Machine-learning estimates, not calculations

* cubic diamond (carbon), As–Ag defect pair (As_C–Ag_C): ML-estimated HSE binding energy for Fermi energy at mid-gap (positive = bound) 2.93 eV
* monoclinic hafnium oxide [P21/c, No. 14], interstitial vanadium atom complexed with a substitutional Mn impurity at the Hf site: surrogate HSE binding energy for Fermi energy at mid-gap (positive = bound) 2.17 eV
* hexagonal germanium dioxide, P–Mg defect pair (P_Ge–Mg_Ge): estimated HSE binding energy for Fermi level at the host's own trapped hole's level (positive = bound) -0.14 eV
* cubic aluminum arsenide, P–Ge defect pair (P_Al–Ge_Al): ML-HSE binding energy for neutral defects (positive = bound) 0.2 eV
* monoclinic ZrO2 [P21/c], Ag on Zr's site next to Si on Zr's site: ML-predicted HSE binding energy for Ag_Zr′ + Si_Zr^× -> (Ag_Zr-Si_Zr)′ (positive = bound) 1.04 eV
* wurtzite ZnO [P63mc], B on Zn's site next to interstitial Zn: estimated HSE binding energy for Fermi energy at the conduction band edge (positive = bound) 0.89 eV
* LaAlO3 [R-3c], H migration by the interstitial mechanism, rhombohedral, charge +1: surrogate r²SCAN migration barrier 0.5 eV
* tungstenite (tungsten disulfide) [P63/mmc, No. 194], In–F defect pair (In_W–F_S): surrogate HSE binding energy for F_S^• + In_W′′ -> (F_S-In_W)′ (positive = bound) 1.83 eV
* hcp ruthenium, Vac_Ru-mediated I_Ru diffusion: ML-r²SCAN migration barrier 2.43 eV
* 4H-silicon carbide, Be–Au defect pair (Be_Si–Au_Si): ML-predicted HSE binding energy for Fermi energy at the conduction band edge (positive = bound) -1.66 eV
* alpha-alumina [R-3c, No. 167], N–Fe defect pair (N_O–Fe_Al): surrogate HSE binding energy for Fe_Al′ + N_O′ -> (Fe_Al-N_O)′′ (positive = bound) -0.51 eV
* zinc-blende gallium arsenide [F-43m, No. 216], Co–N defect pair (Co_i–N_As): estimated HSE binding energy for N_As^× + Co_i^• -> (N_As-Co_i)^• (positive = bound) 0.09 eV